Predictions of a model fitted to DFT for real and hypothetical materials.

Task: estimate the ML-DFT (r2SCAN) result for Sc3RuIn (Fmmm).
Answer: plasma frequency 2.48 eV

Task: estimate the ML-DFT (r2SCAN) result for YHfRhPt (F-43m).
Answer: plasma frequency 6.21 eV

Q: What does ML-DFT (r2SCAN) give for intermetallic BaAgCu4In2 (#166)?
A: The plasma frequency is 5.28 eV.

Q: What does ML-DFT (r2SCAN) give for ZrFeAg2Ge6Mo9 (Pmmn)?
A: The plasma frequency is 2.42 eV.